Machine-learning estimates for materials that may not exist (not calculations):

When tetragonal AlYN2 in P-4m2 is calculated with ML-r²SCAN, the size of hydrostatic d is 3.24 pC/N. We ran ML-r²SCAN on monoclinic Rh2HoO4Cl in C2 and found that its electronic polarisability is 17.3 Å³ per formula unit. We ran ML-r²SCAN on S2Mg3Ni2 in C2/m and found that its interband ε2 (3 eV) is 7.02. We ran ML-r²SCAN on monoclinic HfZn2O4 in C2/m and found that its electron polaron mass is 0.53 m_e. When La4TaZn in P4/mmm is calculated with ML-r²SCAN, the lowest plasma frequency is 2.18 eV. We ran ML-r²SCAN+rVV10 on Re2In3 in R-3m and found that its magnetic moment is 0.000 μB per atom. When orthorhombic WSr2O4 in Pbca is calculated with ML-r²SCAN+U and HSE06, the highest polar longitudinal frequency is 748 cm-1. When tetragonal Ta2Y2SrN6 in I4/mmm is calculated with ML-GW (G0W0 from r²SCAN), the predicted least direct gap with spin-orbit coupling is 1.29 eV. When O_i in orthorhombic Zr2TeO12P2 in Pbcn (under the most favorable growth conditions for the defect) is calculated with ML-r²SCAN with HSE06 band edges (remark: further charges may be stable), the formation energy with Fermi level at valence band top (charge 0) is 2.75 eV. When tetragonal In4PtSc5 in P4/mmm is calculated with ML-r²SCAN, the least unscreened plasma energy over polarisations is 3.04 eV. We ran ML-r²SCAN with HSE06 band edges on ZrB12 on Si(001), with segregated Mo (remark: this method failed a lab check) and found that its hole barrier is 0.68 eV. When La5Y15BiPb3 in C2/m is calculated with ML-r²SCAN, the interband ε2 (1 eV) is 34.3. We ran ML-r²SCAN on rhombohedral ZnRu3Sc2 in R-3m and found that its rms Fermi velocity is 4.10 ×10⁵ m/s. We ran ML-r²SCAN on tetragonal Pt4Ag4Mn in I4/mmm and found that its absorption of a small sphere in water (700 to 1350 nm) is 4.75 μm²/μm³. When orthorhombic CuBaF4 in Cmc2_1 (evaluated at temperature T = 300 K) is calculated with ML-r²SCAN, the lattice thermal conductivity is 1.27 W/(m K). When monoclinic SnGeSb3As3 in Pm is calculated with ML-r²SCAN, the resistivity times mean free path is 47.5 ×10⁻¹⁶ Ω m².